## Y₂CrSbO₇ [Imma, orthorhombic]
ML-r2SCAN+U results
Debye temperature of the mean phonon frequency: 712 K

## AcAsO₄ [C2/c, monoclinic]
ML-DFT (r2SCAN) results
Debye temperature of the mean phonon frequency: 698 K

## Fr₂NiF₄ [I4/mmm, tetragonal]
ML-r2SCAN+U results
Debye temperature of the mean phonon frequency: 351 K

## Ti₃Zn₃N [Fd3̄m, cubic]
ML-DFT (r2SCAN) results
Debye temperature of the mean phonon frequency: 468 K

## chalcopyrite Ga₂SbAs
ML-r2SCAN+rVV10 results
Debye temperature of the mean phonon frequency: 314 K

## Mg₂TaN₃ [Cmc2₁, orthorhombic]
ML-DFT (r2SCAN) results
Debye temperature of the mean phonon frequency: 790 K

## C₄H₇OP [P1̄, triclinic]
ML-r2SCAN+rVV10 results
Debye temperature of the mean phonon frequency: 2153 K

## TiMn₂C₂ [Immm, orthorhombic]
ML-DFT (r2SCAN) results
Debye temperature of the mean phonon frequency: 738 K

## MgHg2BeTe4 [I-42m]
ML-r2SCAN+rVV10 results
Debye temperature of the mean phonon frequency: 280 K

## Fr4Ba3Ca6TlF26 [Pm-3m]
ML-DFT (r2SCAN) results
Debye temperature of the mean phonon frequency: 362 K

## Cs₂KMn(CPd)₆ [P2₁/c, monoclinic]
ML-DFT (r2SCAN) results
Debye temperature of the mean phonon frequency: 585 K

## SrNi₂TeO₆ [R3, rhombohedral]
ML-r2SCAN+U results
Debye temperature of the mean phonon frequency: 669 K

## MgPb₃O₇ [P1̄, triclinic]
ML-r2SCAN+U results
Debye temperature of the mean phonon frequency: 601 K

## Co₅IrO₈ [R3̄m, rhombohedral]
ML-r2SCAN+U results
Debye temperature of the mean phonon frequency: 777 K

## Li₂Re₂SeS₃ [P2₁, monoclinic]
ML-DFT (r2SCAN) results
Debye temperature of the mean phonon frequency: 468 K

## Rb₃GdSi₂O₇ [P6₃/mmc, hexagonal]
ML-DFT (r2SCAN) results
Debye temperature of the mean phonon frequency: 686 K